compound	symmetry	method	predicted bandgap energy [eV]
FrCuS	Cmcm	ML-r2SCAN+rVV10	1.55
Pd9Rh3C2N4	I-4	ML-DFT-r2SCAN	0.00
BaGaCu4Ge2	P63mc	ML-DFT-r2SCAN	0.00
SrSc2Rh2	P4/mbm	ML-DFT-r2SCAN	0.00
La7Gd7HfS2O21	P1	ML-r2SCAN+rVV10	3.48
LaFeAgAl5	Imm2	ML-DFT-r2SCAN	0.00
PbNiVO4	P-1	ML-DFT-r2SCAN	1.04
Ti2Mg2N	P-3m1	ML-DFT-r2SCAN	0.00
Zr3Ti6Nb12In3Sn2	P2/m	ML-r2SCAN+rVV10	0.00
LiOsWO6	P42nm	ML-DFT-r2SCAN	0.66
Ti6TaRe2	I4/mmm	ML-DFT-r2SCAN	0.00
Ag2ZnNiO4	C2/c	ML-DFT-r2SCAN	0.17